Estimated by a model fitted to DFT

ML-r2SCAN+rVV10 predicts that Fm$\bar{3}$m AcH$_2$(111) on top of Cmcm HfSi$_2$(001) has an ideal work of separation (W$_{sep}$) of 1.6 J/m^2. ML-r2SCAN+rVV10 gives Cmcm TaB(001) on P63/mmc MoTe2(0001) (remark: this method failed a lab check: work of separation) an ideal work of separation (W$_{sep}$) of 1.2 J/m^2. ML-r2SCAN+rVV10 predicts that P-6m2 WC(11-20) on P3121 AlAsO4(01-12) (remark: this method failed a lab check: work of separation) has an ideal work of separation (W$_{sep}$) of 2.3 J/m^2. ML-r2SCAN+rVV10 predicts that Fm$\bar{3}$m Ir(110) on top of Pbam Ru$_5$Si$_3$(110) has an ideal work of separation (W$_{sep}$) of 5.8 J/m^2. ML-r2SCAN+rVV10 predicts that P2$_1$3 PtAl(100) on top of F$\bar{4}$3m SiC(100) (remark: this method failed a lab check: work of separation) has an ideal work of separation (W$_{sep}$) of 3.8 J/m^2. ML-r2SCAN+rVV10 gives Pm$\bar{3}$m TmIn$_3$(100) on top of Fm$\bar{3}$m Cu(111) an ideal work of separation (W$_{sep}$) of 2.5 J/m^2. ML-r2SCAN+rVV10 gives P6$_3$/mcm Hf$_5$Si$_3$(10$\bar{1}$0) on top of Pm$\bar{3}$m TlCl(110) (remark: this method failed a lab check: work of separation) an ideal work of separation (W$_{sep}$) of 1.7 J/m^2. ML-r2SCAN+rVV10 gives Pa$\bar{3}$ PdAs$_2$(100) on top of Pnnm PtGe$_2$(010) an ideal work of separation (W$_{sep}$) of 1.9 J/m^2.